Machine-learning estimates, not calculations

{"compound": "Pmmn CuTe(001) on Pbam Ti9Se2(010)", "method": "estimated r2SCAN+rVV10", "W_sep [J/m2]": 1.12}
{"compound": "film of Fm-3m YH2(110) on Pnma YAlO3(001)", "method": "estimated r2SCAN+rVV10", "remark": "this method failed a lab check: work of separation", "W_sep [J/m2]": 1.89}
{"compound": "film of Fm-3m Pd(110) on R-3m TlErS2(0001)", "method": "estimated r2SCAN+rVV10", "remark": "this method failed a lab check: work of separation", "W_sep [J/m2]": 1.38}
{"compound": "film of Fm-3m Rh(111) on P4/mcc NbTe4(111)", "method": "estimated r2SCAN+rVV10", "W_sep [J/m2]": 2.44}
{"compound": "P63/mcm Sc5Si3(10-10) on Fm-3m MgSe(100)", "method": "estimated r2SCAN+rVV10", "remark": "this method failed a lab check: work of separation", "W_sep [J/m2]": 1.36}
{"compound": "film of Cmcm TaB(010) on P-3m1 Ni2In3(0001)", "method": "estimated r2SCAN+rVV10", "W_sep [J/m2]": 3.55}
{"compound": "P63/mmc RhTe(10-11) on I4/m Ti4O5(101)", "method": "estimated r2SCAN+rVV10", "W_sep [J/m2]": 3.31}
{"compound": "film of P63/mmc Ti(0001) on Pm-3m TiTc(111)", "method": "estimated r2SCAN+rVV10", "W_sep [J/m2]": 5.33}
{"compound": "film of Pnma FeB(110) on Pnma BaCu2Se2(001)", "method": "estimated r2SCAN+rVV10", "remark": "this method failed a lab check: work of separation", "W_sep [J/m2]": 1.95}
{"compound": "Ni2B(112) with a Ta(110) overlayer", "method": "estimated r2SCAN+rVV10", "remark": "this method has passed no lab check, and failed one on pairs that react", "W_sep [J/m2]": 5.06}
{"compound": "film of P6/mmm LaCu2(10-11) on P63/mmc Hf(10-11)", "method": "estimated r2SCAN+rVV10", "W_sep [J/m2]": 2.89}
{"compound": "film of Immm Na2PtO2(010) on Pm-3m Na3OCl(100)", "method": "estimated r2SCAN+rVV10", "W_sep [J/m2]": 0.96}
{"compound": "film of P6222 NbGe2(10-11) on C2/m Ni3Sn4(100)", "method": "estimated r2SCAN+rVV10", "W_sep [J/m2]": 2.64}
{"compound": "film of Fm-3m Cu(100) on Pm-3m TbZn(111)", "method": "estimated r2SCAN+rVV10", "W_sep [J/m2]": 2.74}
{"compound": "film of P6422 TaSi2(10-10) on I4/mmm Y2BiO2(101)", "method": "estimated r2SCAN+rVV10", "W_sep [J/m2]": 1.64}
{"compound": "film of Pmn21 TaIrTe4(001) on Fm-3m Co2FeAl(110)", "method": "estimated r2SCAN+rVV10", "W_sep [J/m2]": 1.26}
{"compound": "film of Pm-3m RuAl(110) on R-3m RbHoO2(0001)", "method": "estimated r2SCAN+rVV10", "remark": "this method failed a lab check: work of separation", "W_sep [J/m2]": 0.42}
{"compound": "film of P42/mnm ZnF2(101) on P-3m1 BaMg2Bi2(0001)", "method": "estimated r2SCAN+rVV10", "W_sep [J/m2]": 0.96}
{"compound": "film of Amm2 BaTiO3(100) on I4/mmm Ba2ZnN2(001)", "method": "estimated r2SCAN+rVV10", "W_sep [J/m2]": 3.14}
{"compound": "Fm-3m Co2FeAl(110) on P21/m Bi2In4S9(100)", "method": "estimated r2SCAN+rVV10", "remark": "this method failed a lab check: work of separation", "W_sep [J/m2]": 1.34}
{"compound": "film of I4/mcm Nb5Ge3(110) on P4/mmm MnIr(110)", "method": "estimated r2SCAN+rVV10", "W_sep [J/m2]": 4.31}
{"compound": "MgTiO3(0001) with a Cu(001) overlayer", "method": "estimated r2SCAN+rVV10", "remark": "this method failed a lab check: a work of adhesion's change between two substrates", "W_sep [J/m2]": 0.89}
{"compound": "film of P63/mmc AuSn(10-11) on Pm-3m TiRe(100)", "method": "estimated r2SCAN+rVV10", "W_sep [J/m2]": 3.71}
{"compound": "film of Fd-3m NdMg2(100) on Pm-3m BaSnO3(110)", "method": "estimated r2SCAN+rVV10", "remark": "this method failed a lab check: work of separation", "W_sep [J/m2]": 3.01}
{"compound": "Cmcm ZrSi2(001) on Fm-3m ZrB12(100)", "method": "estimated r2SCAN+rVV10", "W_sep [J/m2]": 2.64}
{"compound": "P-3m1 TiTe2(0001) on R-3m RbLaSe2(11-20)", "method": "estimated r2SCAN+rVV10", "remark": "this method failed a lab check: work of separation", "W_sep [J/m2]": 0.37}
{"compound": "I41md TaAs(001) on Cmcm FeAl6(111)", "method": "estimated r2SCAN+rVV10", "W_sep [J/m2]": 3.76}
{"compound": "P2/c ScTaO4(010) on Pnma BaI2(101)", "method": "estimated r2SCAN+rVV10", "W_sep [J/m2]": 0.64}
{"compound": "film of P4/mbm Nb3B2(111) on P63/mmc Pt2Si3(0001)", "method": "estimated r2SCAN+rVV10", "W_sep [J/m2]": 3.79}
{"compound": "film of Fd-3m MgIn2S4(100) on Fm-3m CdO(100)", "method": "estimated r2SCAN+rVV10", "W_sep [J/m2]": 0.55}
{"compound": "P-6m2 WC(10-10) on C2/m CoGe(100)", "method": "estimated r2SCAN+rVV10", "W_sep [J/m2]": 3.61}
{"compound": "film of Fm-3m Pt(100) on Im-3m V(100)", "method": "estimated r2SCAN+rVV10", "W_sep [J/m2]": 5.69}